Machine-learning estimates, not calculations

Formula, Functional, Remark, Separation work [J/m^2]
gadolinium niobate (010) (C2/c) with a boron nitride (110) (F-43m) overlayer, ML-predicted r2SCAN+rVV10, -, 1.67
CdZnTe₂(001) (P-4m2) [zincblende (100)] with an iron palladium (001) (P4/mmm) overlayer, ML-predicted r2SCAN+rVV10, this method failed a lab check: work of separation, 1.83